Q: What does ML-DFT (r2SCAN) give for tetragonal ordered Mg0.5Zn0.5Cl2 in No. 110?
A: The effective hole mass is 4.8 m0.

Task: estimate the ML-DFT (r2SCAN) result for platinum containing dissolved thallium at 550 kelvin.
Answer: Gibbs energy of GB segregation -0.46 eV

Task: estimate the ML-DFT (PBEsol) result for cubic Zr31TcC32 in No. 221.
Answer: G 173 GPa

Task: estimate the ML-r2SCAN+rVV10 result for orthorhombic Sn30H34 in No. 61.
Answer: estimated electronic band gap 0.20 eV

Task: estimate the ML-RPBE result for the cubic PtGaSn (100) surface in No. 216.
Answer: H adsorption energy (RPBE) 0.01 eV

Q: What does ML-DFT (r2SCAN) give for orthorhombic EuAuAl in No. 62?
A: The G is 30.1 GPa.

Task: estimate the ML-r2SCAN+rVV10 result for the Pb(110)/monolayer antimonene junction.
Answer: unrelaxed work of adhesion 0.45 J/m²

Q: What does ML-r2SCAN with HSE06 band edges give for H at an interstitial site in tetragonal copper aluminum diselenide (CuAlSe2) in No. 122 (in the growth that favours it most) (remark: further charges may be stable)?
A: The formation energy ΔE_f with the Fermi level at the center of the bandgap is 1.77 eV.

Q: What does ML-DFT (r2SCAN) give for Li2Al3Ag4B3S12 in Fdd2?
A: The clamped-ion permittivity ε_∞ computed with the r2SCAN functional is 5.20.

Task: estimate the ML model of the study of adsorption in HSE06 (starting from r2SCAN's structures) result for the monoclinic AgBSe2 (001) surface in No. 15.
Answer: hydrogen adsorption energy calculated with the HSE06 hybrid functional 0.99 eV

Task: estimate the ML-DFT (r2SCAN) result for the monoclinic Nb3SeS3 (100) surface in No. 11.
Answer: γ_surf 0.47 J/m²

Q: What does ML-DFT (r2SCAN) give for the hexagonal Ta12Ti2Al2Co7Cu3 (11-20) surface in No. 194?
A: The r²SCAN ΔE_ads(Cl) is -2.67 eV.

Q: What does ML-r2SCAN+rVV10 with HSE06 band edges give for Cu2HgSiSe4(010) [Pmn2_1] deposited on SrO(100) [Fm-3m]?
A: The E_v(Cu2HgSiSe4) - E_v(SrO) is 0.71 eV.

Q: What does ML-r2SCAN+rVV10 with HSE06 band edges give for the Pt(111)/monolayer MoSe2 junction (remark: this method failed a lab check)?
A: The barrier height Φ_Bn is 1.02 eV.

Q: What does ML-hybrid DFT (HSE06) give for the monoclinic Li2Ni5O10 (100) surface in No. 12 (from the bulk band edges)?
A: The E_vac − E_VBM is 6.96 eV.

Q: What does ML-hybrid DFT (HSE06) give for triclinic La12Os7WO32 in No. 1?
A: The estimated electronic band gap is 1.21 eV.